Approximate values from a learned model for materials that may not exist (not simulated directly).

crystal & symmetry & system & functional & remark & result \\
\hline
CuDySi & P63/mmc & - & ML-r2SCAN & - & shear elastic modulus 63 GPa \\
Mn9NbHf2 & R-3m & - & ML-r2SCAN & - & formation energy 0.0 eV atom⁻¹ \\
InAlSb (In fraction 0.0625)–AlSb heterointerface (substrate: InAs(001)) & - & - & ML-HSE06+SOC & this method failed a lab check & conduction band step from In0.0625Al0.9375Sb to AlSb 0.0 eV \\
IrSn/Ga2AsP(001) contact & - & - & ML-r2SCAN with HSE06 band edges & this method failed a lab check & electron injection barrier 1.2 eV \\
Be3MgO4 & P-43m & - & ML-r2SCAN & without LO-TO splitting & maximum zone-center phonon frequency (no LO-TO splitting) 829 cm⁻¹ \\
BaMg2I6 & P-31m & - & ML-r2SCAN0 & - & formation energy -1.5 eV atom⁻¹ \\
Sr3CO3Cl4 & Pnma & (101) surface, from the bulk band edges & ML-r2SCAN & - & VBM depth below vacuum 7.1 eV \\
a-Ta25.1Si4.1O70.8 & - & - & ML-r2SCAN+rVV10 & a learned potential made the glass & density (d) 6.7 g cm⁻³ \\